According to ML-r²SCAN+rVV10 with HSE06 band edges, O vacancy in AgVO3·H2O in Pnma (remark: further charges may be stable) has an acceptor ionization energy (0/-1) of 2.34 eV.
According to ML-r2SCAN meta-GGA, ThO2 in R3c has a mean linear CTE at 300 K of 8.3 ×10⁻⁶ K⁻¹.
According to ML-r²SCAN+D3, amorphous Ga18Ge16As20Te20S26 (at.%) (remark: a learned potential made the glass) has a formation energy of -0.22 eV/atom.
According to ML-r2SCAN meta-GGA, Nd2O2Se in P-3m1 has an εs of 13.8.
At the ML-r2SCAN meta-GGA level, the (100) surface of Zr6SiAgTe9Rh8 in P-1 shows a γ_surf of 0.67 J/m^2.
At the ML-r²SCAN with HSE06 band edges level, V_Bi in Bi4Ni4Zr3 in I-42m (defect formation energy minimized over growth conditions) (remark: further charges may be stable) shows a ΔHf (EF = E_VBM + Eg/2) of 4.21 eV.
At the ML-HSE06 hybrid DFT level, Zn on P's site in CaIn2P2 in P63/mmc (remark: further charges may be stable) shows an acceptor ionization energy (0/-1) of 0.14 eV.
At the ML-r²SCAN+rVV10 level, the Pt2HTe2 bilayer (remark: this method failed a lab check) shows a work of separation of 0.528 J/m^2.
At the ML-HSE06 + spin-orbit coupling level, the In0.125Al0.8125Ga0.0625N/AlxGa1−xN (x = 0.25) heterojunction, strained to GaN (0001) (remark: this method failed a lab check) shows a hole barrier from the first layer into the second layer of -0.24 eV.
According to ML-r2SCAN meta-GGA, the PdTi2ZrMg3 (118) surface in Cmme has a work function Φ of 3.78 eV.
According to ML-r²SCAN with HSE06 band edges, Ge_P in Ca3Si8P14 in P2_1/c (defect formation energy minimized over growth conditions) (remark: further charges may be stable) has a ΔHf (EF = E_VBM + Eg/2) of 0.62 eV.
At the ML-HSE06 hybrid DFT level, V4CaO8 in P2/c shows a predicted E_gap of 1.77 eV.
According to ML-GGA-PBEsol, Bi3CoAl2 in P3m1 has a K0 of 52 GPa.
According to ML-DD-RSH-CAM, N_Se in InCu2SiSe2S2 in C2 (remark: further charges may be stable) has an acceptor ionization energy (0/-1) of 1.02 eV.
According to ML-r2SCAN meta-GGA, the Cd3Br2 (102) surface in Fddd has a γ_surf of 0.15 J/m^2.
At the ML-r2SCAN meta-GGA level, V_Pt⁰ in ZnPt5Mg6 in P2/m (Pt-rich conditions) shows a defect formation enthalpy ΔHf of 1.64 eV.
According to ML-r²SCAN+rVV10, P4/mbm Ta3B2(100) on R-3m RbLaO2(10-14) (remark: this method failed a lab check) has a work of separation of 1.79 J/m^2.
According to ML-r2SCAN meta-GGA, amorphous Ti0.73Al0.27O0.89N0.65 (remark: a learned potential made the glass) has a total dielectric constant (electronic + ionic) of 27.2.
At the ML-r2SCAN meta-GGA level, the HfIn2Si2 (110) surface in C2/m shows a work function Φ of 4.23 eV.
According to ML-r²SCAN+rVV10 with HSE06 band edges, F on S's site in SrGa2S4 in Ama2 (in the growth that favours it most) (remark: further charges may be stable) has a ΔHf (EF = E_VBM + Eg/2) of 1.15 eV.
At the ML-r²SCAN with HSE06 band edges level, Ni_Mg in MgGe2O5 in P-1 (remark: further charges may be stable) shows a (+1/0) thermodynamic transition level above the valence band edge of 1.33 eV.
According to ML-r2SCAN meta-GGA, V_Cd⁰ in Cu3CdO4 in P3m1 (Cd-rich conditions) has a defect formation enthalpy ΔHf of 2.86 eV.
According to ML-r²SCAN+U, Al2MnNiBe2O8 in P2_1/c has an enthalpy of formation of -2.66 eV/atom.
At the ML-r2SCAN meta-GGA level, amorphous Fe66Ti21Co13 (at.%) (remark: a learned potential made the glass) shows a material density of 7.13 g/cm3.